Properties predicted by machine learning:

ML-r2SCAN+rVV10 with HSE06 band edges gives a lead-on-bismuth substitution in Bi2SSe2 [R3m, no. 160] (in the growth that favours it most) (remark: further charges may be stable) a formation energy in the 0 charge state with the Fermi level at the valence band maximum of 0.77 eV.
ML-r2SCAN with HSE06 band edges gives a boron-on-antimony substitution in NiSbSc [F-43m, no. 216] (in the growth that favours it most) (remark: further charges may be stable) a formation energy in the 0 charge state with the Fermi level at the valence band maximum of 3.38 eV.